a-Si0.7Mg0.3O1.7/WSe2 monolayer by ML-r2SCAN with hybrid band edges (remark: a learned potential made the glass; this method failed a lab check) => conduction band offset (barrier for electrons) 2.09 eV